Read every value below as a machine-learned estimate of what the stated method would give, not as a calculation or measurement. Some random noise has been added.

Evaluating the relaxed adhesion energy (work per area to split the interface, minimized over which surface keeps the impurity) for the Au(111)/rutile-type RuO₂(110) junction incorporating Mn at a coverage of 3/4 ML (remark: this method has passed no lab check, and failed one on pairs that react) with ML-r2SCAN+rVV10 gives 2.40 J/m2.
Result for the TiN(001)/ilmenite-type ZnTiO₃(101̄4) interface with 4.4 F atoms per square nanometre (remark: not checked against measurements), ML-r²SCAN level, work of separation (relaxed, with the impurity staying on whichever surface gives the lower energy): about 1.0 J/m2.
Q: What is the ML-r2SCAN+rVV10 interfacial work of separation (both surfaces relaxed, impurity retained by the one that binds it more strongly) for the Ag(001)/rutile-type SnO₂(110) junction incorporating S at 3.5 atoms per nm² (remark: this method failed a lab check: a work of adhesion's change between two substrates)? A: about 1.3 J/m2.
If ML-r²SCAN is used for TiN(001) deposited over H impurities at 4.8e14 cm⁻² on ζ-Fe2N-type Mo₂C(111) (remark: not checked against measurements), the resulting relaxed film-substrate work of separation is 1.9 J/m2.
Using ML-r2SCAN+rVV10, we find that the film-substrate work of separation (including relaxation, with the impurity remaining on the surface where it is more stable) for Ca(111) bonded to TaN-terminated ε-Fe2N-type Ta₂N(1̄21̄1) with 5.9 atoms/nm² of N in between (remark: this method has passed no lab check, and failed one on pairs that react) is 2.1 J/m2.
The ML-r²SCAN data give the work of separation for rock salt-type NaF(001) covered first with Al at 3.2 atoms per nm² and then with V(110) (remark: not checked against measurements) as about 0.7 J/m2.
Checked the ML-r2SCAN+rVV10 interfacial work of separation for the RuAl(110)/ζ-Fe2N-type W₂C(101) boundary decorated with 12.9 atoms/nm² of B (remark: this method has passed no lab check, and failed one on pairs that react) and got about 3.83 J/m2.
Within ML-r2SCAN+rVV10, the relaxed adhesion energy (work per area to split the interface, minimized over which surface keeps the impurity) for the Pd(001)/rock salt-type NbN(001) interface after the addition of 0.15 ML of N (remark: this method has passed no lab check, and failed one on pairs that react) comes to 2.7 J/m2.
With the ML-r2SCAN+rVV10 functional, the interfacial work of separation for Rh(111) in contact with δ-MoN-type MoN(101̄1) across an interface containing O at a dose of 1.0e15 cm^-2 (remark: this method has passed no lab check, and failed one on pairs that react) works out to 1.12 J/m2.
For the interfacial work of separation (both surfaces relaxed, impurity retained by the one that binds it more strongly) of the Au(001)/HfO₂(111) (baddeleyite type) interface after the addition of 12.3 atoms of S per square nanometre (remark: this method failed a lab check: a work of adhesion's change between two substrates), ML-r2SCAN+rVV10 yields 0.7 J/m2.
